Learned estimates of DFT results for known or invented materials

compound	space group	case	method	remark	result
B–Si–O–N glass (26.1 at.% B, 17.4 at.% Si, 21.5 at.% O and 35 at.% N)	-	-	ML-r2SCAN+rVV10	a learned potential made the glass	Young's modulus 120 GPa
YBiSiO5	Pbca	-	ML-DFT-r2SCAN	-	static k value 16.2
SiSbSeS glass (atomic ratio Si:Sb:Se:S = 5:9:48:38)	-	-	ML-r2SCAN+D3	a learned potential made the glass	estimated band gap excluding tail states 1.62 eV
InP/In0.3125Al0.6875As0.9375P0.0625 on InP(001)	-	-	ML-HSE06 + SOC	this method failed a lab check	VBM of InP relative to In0.3125Al0.6875As0.9375P0.0625 -0.15 eV
La2YZr3In4Ni8	I222	-	ML-DFT-r2SCAN	-	enthalpy of formation -0.45 eV per atom
Ti3Be6GaGe3N13	P21	at 300 K	ML-DFT-r2SCAN	-	isotopically pure κ_ph 35 W/(m·K)
amorphous PbO2 on GaN	-	-	ML-r2SCAN with hybrid band edges	a learned potential made the glass; this method failed a lab check	CBO (PbO2 minus GaN) 0.07 eV
RbNa4GeAs3	P42/m	-	ML-r2SCAN+rVV10	-	CBM effective mass 0.65 mₑ
ML ZrNCl contacted by Hf (0001)	-	-	ML-r2SCAN+rVV10	-	work per unit area to rigidly separate the interface 1.07 J m-2
MgAlGaO4	Pba2	-	ML-r2SCAN+U	-	hole effective mass m_h* 3.8 mₑ
Li2NbH6	P-62m	-	ML-DFT-PBEsol	-	bulk modulus K 64 GPa
YCuO2	R-3m	titanium substitutional on yttrium, in the growth that favours it most	ML-r2SCAN with HSE06 band edges	further charges may be stable	formation energy with the Fermi level at midgap 2.07 eV
CsAg2InBr4	P2/m	-	ML-r2SCAN+rVV10	-	CBM effective mass 0.48 mₑ
Th13C2	R-3m	-	ML-DFT-r2SCAN	-	average linear thermal expansivity at T = 300 K 9.2 ppm/°C
gold containing dissolved niobium at 650 kelvin	-	-	ML-DFT-r2SCAN	-	ΔG_seg (bulk → GB) -0.19 eV
Ca2ZrRuSi2O10	P-1	F on O's site	ML-r2SCAN with HSE06 band edges	further charges may be stable	(0/+1) donor level above the valence band 1.94 eV
Ag2Bi3SbS3Cl8	C2/c	-	ML-DFT-r2SCAN	-	electronic contribution to the dielectric constant from r2SCAN 5.94
Cmce Ba2PdF6 (100) on a P4/nmm LaCuOSe (102) substrate	-	-	ML-r2SCAN+rVV10 with HSE06 band edges	-	VBM of Ba2PdF6 relative to LaCuOSe -2.78 eV
MnNiRuPt	R-3m	-	ML-DFT-r2SCAN	-	modulus of rigidity (G) 99 GPa
Al2SnTe	I-42d	at 300 K	ML-r2SCAN+rVV10	-	isotopically pure κ_ph 18.6 W/(m·K)
Ca3Ga2Si2	Immm	neutral gallium vacancy, Ga-rich	ML-DFT-r2SCAN	-	E_form 1.76 eV
BaTi4O9	C2/m	-	ML-DFT-r2SCAN	-	enthalpy of formation -3.38 eV per atom
Sc16W7O46(001) surface	C2/m	-	ML-DFT-r2SCAN	-	E_surf 1.01 J m-2
Y6MnBr10	P-1	-	ML-r2SCAN+rVV10 and HSE06	-	high-frequency dielectric constant ε_∞ 5.43